## NbGaSe5 [Cmcm]
ML-r²SCAN+rVV10 results
reflectivity at 450 nm: 35 %

## ScCaPd2Zn2 [P-3m1]
ML-r²SCAN results
reflectivity at 450 nm: 50 %

## PrCo2Ge2 [I4/mmm]
ML-r²SCAN results
reflectivity at 450 nm: 41 %

## Mg5Ir6In [Immm]
ML-r²SCAN results
reflectivity at 450 nm: 50 %

## Sr2Sn5Au3 [Ibam]
ML-r²SCAN results
reflectivity at 450 nm: 57 %

## Sr2CoZnN [P4/mmm]
ML-r²SCAN results
reflectivity at 450 nm: 45 %

## MgPd6Ga5 [R3]
ML-r²SCAN results
reflectivity at 450 nm: 52 %

## Ni3Sn3Te2Pd24 [P4/mmm]
ML-r²SCAN results
reflectivity at 450 nm: 60 %

## Mn6NiIr [P4/mmm]
ML-r²SCAN results
reflectivity at 450 nm: 56 %

## Mn2PdCuSb2 [R3m]
ML-r²SCAN results
reflectivity at 450 nm: 45 %

## Sr4Ti3Cu3Ni2 [P4/m]
ML-r²SCAN results
reflectivity at 450 nm: 48 %

## ScTaCo2 [Pmma]
ML-r²SCAN results
reflectivity at 450 nm: 51 %

## Mg4PdAgIr2 [R-3m]
ML-r²SCAN results
reflectivity at 450 nm: 56 %

## La2Mg6Al3 [P-62m]
ML-r²SCAN results
reflectivity at 450 nm: 59 %

## Nb4Ga2Co3Cu3 [P1]
ML-r²SCAN results
reflectivity at 450 nm: 55 %

## LaNi3ZnC [P6/mmm]
ML-r²SCAN results
reflectivity at 450 nm: 48 %

## Cr10Si3Sn10Ge2As5 [P4mm]
ML-r²SCAN+rVV10 results
reflectivity at 450 nm: 55 %

## Nb6Ga2Al [P-62m]
ML-r²SCAN results
reflectivity at 450 nm: 52 %

## Ta4C3 [C2/m]
ML-r²SCAN results
reflectivity at 450 nm: 49 %

## SrZr2Mg4 [P4/mmm]
ML-r²SCAN results
reflectivity at 450 nm: 53 %

## YRhGa3 [Pm-3m]
ML-r²SCAN results
reflectivity at 450 nm: 50 %

## Hf6Mn2Al3V6Fe3 [P3m1]
ML-r²SCAN results
reflectivity at 450 nm: 55 %

## NbNiTcCu [I-4m2]
ML-r²SCAN results
reflectivity at 450 nm: 60 %

## Mg5Ir4O [P4/mmm]
ML-r²SCAN results
reflectivity at 450 nm: 51 %